non-crystalline GeO2–SiO2–TeO2–SnO2 (35 mol% GeO2, 30 mol% SiO2, 23 mol% TeO2, 12 mol% SnO2) was studied in ML-r2SCAN+rVV10 (remark: a learned potential made the glass), where its Young's modulus (Y) equals 57 GPa.
Within ML-DFT-r2SCAN, a-Fe59Co16Nb13Ta12 (at.%) (remark: a learned potential made the glass; the modulus is about 15% above a fully relaxed glass's) is found to have a Young's modulus (Y) of 148 GPa.
Within ML-r2SCAN+rVV10, non-crystalline Al2O3–SiO2–Na2O (37.6 mol% Al2O3, 49.6 mol% SiO2, 12.8 mol% Na2O) (remark: a learned potential made the glass) is found to have a Young's modulus (Y) of 85 GPa.
Within ML-r2SCAN+rVV10, non-crystalline C89Si11 (2.062 g/cm3) (remark: a learned potential made the glass) is found to have a Young's modulus (Y) of 198 GPa.
amorphous Hf77Sb23 oxide was studied in ML-r2SCAN+rVV10 (remark: a learned potential made the glass), where its Young's modulus (Y) equals 132 GPa.
Within ML-r2SCAN+rVV10, amorphous Pt59La29Ti6Y6 oxide (remark: a learned potential made the glass) is found to have a Young's modulus (Y) of 76 GPa.
Within ML-r2SCAN+rVV10, non-crystalline Sb22Te43Se35 (at.%) (remark: a learned potential made the glass) is found to have a Young's modulus (Y) of 19.6 GPa.
Within ML-r2SCAN+rVV10, amorphous Te69Zr16Nb15 oxide (remark: a learned potential made the glass) is found to have a Young's modulus (Y) of 55 GPa.
glassy ZnO0.609N0.261 was studied in ML-r2SCAN+rVV10 (remark: a learned potential made the glass), where its Young's modulus (Y) equals 90 GPa.
Within ML-r2SCAN+rVV10, non-crystalline HfO2–Al2O3–SrO (66.3 mol% HfO2, 14.3 mol% Al2O3, 19.4 mol% SrO) (remark: a learned potential made the glass) is found to have a Young's modulus (Y) of 122 GPa.
non-crystalline B2O3–SrO (86.9 mol% B2O3, 13.1 mol% SrO) was studied in ML-r2SCAN+rVV10 (remark: a learned potential made the glass), where its Young's modulus (Y) equals 40.0 GPa.
non-crystalline SiO2–Al2O3–Ta2O5 (75 mol% SiO2, 18.8 mol% Al2O3, 6.3 mol% Ta2O5) was studied in ML-r2SCAN+rVV10 (remark: a learned potential made the glass), where its Young's modulus (Y) equals 75 GPa.
Within ML-DFT-r2SCAN, a-Zr73Ta27 (at.%) (remark: a learned potential made the glass; the modulus is about 15% above a fully relaxed glass's) is found to have a Young's modulus (Y) of 72 GPa.
Within ML-r2SCAN+rVV10, non-crystalline Bi2O3–Al2O3 (74 mol% Bi2O3, 26 mol% Al2O3) (remark: a learned potential made the glass) is found to have a Young's modulus (Y) of 52.3 GPa.
Within ML-r2SCAN+rVV10, non-crystalline Si0.42Al0.32Ba0.19Sr0.07O0.6N0.65 (remark: a learned potential made the glass) is found to have a Young's modulus (Y) of 107 GPa.
a-Y83Al13Nb4 (at.%) was studied in ML-DFT-r2SCAN (remark: a learned potential made the glass; the modulus is about 15% above a fully relaxed glass's), where its Young's modulus (Y) equals 42.3 GPa.
non-crystalline Nb2O5–SiO2–TiO2 (77 mol% Nb2O5, 17.7 mol% SiO2, 5.3 mol% TiO2) was studied in ML-r2SCAN+rVV10 (remark: a learned potential made the glass), where its Young's modulus (Y) equals 64 GPa.
Within ML-r2SCAN+rVV10, non-crystalline C33H39N11Si17 (2.013 g/cm3) (remark: a learned potential made the glass) is found to have a Young's modulus (Y) of 106 GPa.
amorphous Nb78B19Hf3 was studied in ML-DFT-r2SCAN (remark: a learned potential made the glass; the modulus is about 15% above a fully relaxed glass's), where its Young's modulus (Y) equals 139 GPa.
Within ML-r2SCAN+rVV10, non-crystalline Ga2O3–In2O3–ZnO–SnO2 (38.1 mol% Ga2O3, 20.6 mol% In2O3, 31.7 mol% ZnO, 9.5 mol% SnO2) (remark: a learned potential made the glass) is found to have a Young's modulus (Y) of 109 GPa.
Within ML-r2SCAN+rVV10, amorphous Hf34Si31Ta24Al11 oxynitride with 14% N (remark: a learned potential made the glass) is found to have a Young's modulus (Y) of 116 GPa.
amorphous C27Ni34Zr32H7 at 3.094 g/cm³ was studied in ML-r2SCAN+rVV10 (remark: a learned potential made the glass), where its Young's modulus (Y) equals 257 GPa.
Within ML-r2SCAN+rVV10, amorphous N33H33Si34 at 2.412 g/cm³ (remark: a learned potential made the glass) is found to have a Young's modulus (Y) of 126 GPa.
Within ML-r2SCAN+rVV10, amorphous In48Zn28Ga16Hf8 oxide (remark: a learned potential made the glass) is found to have a Young's modulus (Y) of 108 GPa.
Within ML-r2SCAN+rVV10, amorphous Bi20Te65S15 (remark: a learned potential made the glass) is found to have a Young's modulus (Y) of 20.5 GPa.
non-crystalline Al2O3–SrO–Ta2O5–La2O3 (52.5 mol% Al2O3, 30.5 mol% SrO, 8.5 mol% Ta2O5, 8.5 mol% La2O3) was studied in ML-r2SCAN+rVV10 (remark: a learned potential made the glass), where its Young's modulus (Y) equals 98 GPa.
Within ML-r2SCAN+rVV10, non-crystalline SiO2–CaO (67 mol% SiO2, 33 mol% CaO) (remark: a learned potential made the glass) is found to have a Young's modulus (Y) of 67 GPa.
Within ML-DFT-r2SCAN, non-crystalline Fe37Co19Si16P28 (at.%) (remark: a learned potential made the glass; the modulus is about 15% above a fully relaxed glass's) is found to have a Young's modulus (Y) of 173 GPa.
a-Ni52Ir26La22 (at.%) was studied in ML-DFT-r2SCAN (remark: a learned potential made the glass; the modulus is about 15% above a fully relaxed glass's), where its Young's modulus (Y) equals 81 GPa.
non-crystalline CaO–Al2O3–MgO (75.3 mol% CaO, 12.4 mol% Al2O3, 12.4 mol% MgO) was studied in ML-r2SCAN+rVV10 (remark: a learned potential made the glass), where its Young's modulus (Y) equals 83 GPa.
Within ML-r2SCAN+rVV10, non-crystalline In2O3–Al2O3 (54 mol% In2O3, 46 mol% Al2O3) (remark: a learned potential made the glass) is found to have a Young's modulus (Y) of 122 GPa.
non-crystalline Si34Te25S41 (at.%) was studied in ML-r2SCAN+rVV10 (remark: a learned potential made the glass), where its Young's modulus (Y) equals 14.3 GPa.